Estimates from a network trained on simulations for known or invented materials

We ran ML-BEEF-vdW, on RPBE's structures on the (010) surface of Y9Hf3Fe4C8 (Cmmm) and found that its Cl adsorption energy (BEEF-vdW) is -3.0 eV. We ran ML-HSE06 on Ni3BiBO3 (#194) and found that its predicted electronic band gap is 0.0 eV. When a neutral Cu vacancy in Cu8Fe4O11 (P1) (Cu-rich) is calculated with ML-r2SCAN, the formation energy is 0.1 eV. When a RuGa contact to AlGaN2(10-10) is calculated with ML-r2SCAN, the interfacial energy is 1.9 J m-2. We ran ML-r2SCAN+U on Mn3SiO8 (#26) (remark: without LO-TO splitting) and found that its highest optical phonon frequency at Γ is 859 cm^-1. We ran ML-r2SCAN+rVV10 on melt-quenched amorphous Si–B–O–N (29.5 at.% Si, 5.2 at.% B, 62 at.% O and 3.3 at.% N) (remark: a learned potential made the glass) and found that its E-modulus is 65 GPa. When Al with O in solid solution (700 K) is calculated with ML-r2SCAN, the Gibbs energy of GB segregation is -0.3 eV. We ran ML-r2SCAN on neutral Vac_{Fe} in Fe3IrPd2 (#65) (iron-rich environment) and found that its formation energy is 1.4 eV. When a neutral Zn vacancy in NaHfZnAg4Te4S3 (Cmme) (Zn-rich) is calculated with ML-r2SCAN+rVV10, the formation energy is 2.3 eV. When Sr6Hf3Mn3PSe17 (#4) is calculated with ML-r2SCAN+rVV10, the predicted electronic band gap is 0.2 eV. When amorphous Al64Ti36 oxide is calculated with ML-r2SCAN (remark: a learned potential made the glass), the static dielectric constant is 15. We ran ML-r2SCAN on HfCuV (Imma) and found that its formation energy from the elements is -0.1 eV per atom.